Crystal, Symmetry, Case, Theory, Remark, Result
Mg2CoTaO6, R3, at 300 K, ML-r2SCAN+U, -, isotopically pure lattice thermal conductivity 12.5 W/(m K)
Si₃AgFe₂O₈, "Ama2, #40", -, ML-r2SCAN+U, -, formation energy -2.32 eV per atom
monolayer GeSe supported on Mo(110), -, -, ML-r2SCAN+rVV10, -, unrelaxed work of separation 4.15 J/m²
InTaS₄, "P6₃/mmc, #194", -, ML-PBEsol+SOC, -, resistivity at 300 K 111 μΩ cm
La₃YO₆, "Cmc2₁, #36", -, "ML-r2SCAN, quasi-harmonic to first order", -, mean linear thermal expansion at 300 K by r2SCAN 9.2 10⁻⁶/K
In, "I4/mmm, #139", dilute Cu impurity, ML-r²SCAN, -, heat of solution from its element 0.77 eV
Zr₂Ru₃Ge₂, "R3m, #160", at 300 K, ML-r²SCAN, -, isotopically pure lattice thermal conductivity 7.0 W/(m K)
CuNbO₄, "P2₁/c, #14", -, ML-r2SCAN+rVV10, -, bulk modulus 169 GPa
"glassy Si-Mg-Hf-O-N (cation ratio Si:Mg:Hf = 58:26:16, N/(N+O) = 0.22)", -, -, ML-r²SCAN, a learned potential made the glass, static dielectric constant 8.8
Ag₂SeS₄, "Cc, #9", Cl on the S site, ML-HSE06, further charges may be stable, transition level above valence band (+1/0) 0.47 eV
H-terminated diamond(111) with a ScNi overlayer, -, -, ML-r2SCAN with HSE06 band edges, this method failed a lab check, electron barrier 3.98 eV
Al0.375In0.625As0.875Sb0.125/Al0.4375Ga0.5625As on InP(001), -, -, ML-HSE06+SOC, this method failed a lab check, electron barrier from the first layer into the second 0.31 eV
"amorphous SiO₂/HfO₂ with a mixed-oxide dipole layer (75% Sn, 25% Ho)", -, -, ML-r²SCAN, a learned potential made the glass; this method failed a lab check; the HfO2 is largely crystalline, threshold shift -0.090 V
Ca₁₀O(PO₄)₆, "P6̄, #174", -, ML-r²SCAN, -, predicted band gap 3.64 eV
Cd₅SeTe₄, "P1̄, #2", -, ML-r2SCAN+rVV10, -, formation energy -0.51 eV per atom
La₄PdTe₃, "Cmmm, #65", -, ML-r²SCAN, -, formation energy -1.56 eV per atom